Estimates, from a fitted model

# ML-estimated band gap [eV]; ML-estimated enthalpy of formation [eV atom⁻¹]
Cu3AsS3Se 1.11 -0.22
LiTiAsO5 [Pna21] 3.45 -2.37
SiGaSe3 [P21/c, no. 14] 2.22 -0.66
BaB5O7F3 7.74 -2.99
Lu0.24Tb0.76VO4 3.55 -3.17
Ca2CdTeS6 [P21/c, no. 14] 2.14 -1.08
Fe1.945Ti0.0013V0.0316O3 2.17 -1.72
NaCa2PI2 2.94 -1.57
Cd0.96Zn0.04S 2.46 -0.79
Cs2AgBi0.34Sb0.66Br6 2.14 -1.23
Cu1.632Ni0.288O0.78N0.3 1.64 -0.40
SrNd2O4 4.87 -3.53
Ga2FeTe4 0.99 -0.38
Cd4CI3N7 3.03 0.13
AgBiGeS4 1.57 -0.35
AgCu3TiTe4 0.94 -0.35
FHo21K6Se34 1.95 -2.07
Cs3Sb1.21Bi0.79Cl9 2.81 -1.59
Ga0.2Y1.8O3 5.73 -3.77
O7Rb2SrTa2 [I4/mmm, no. 139] 3.81 -2.98
As2H18WC6Cl4 3.17 -0.19
Y0.03Hf0.97GeO4 5.82 -2.94
SrHg2Sb2 0.13 -0.43
Ag2CdSn0.27Ge0.73S4 2.13 -0.43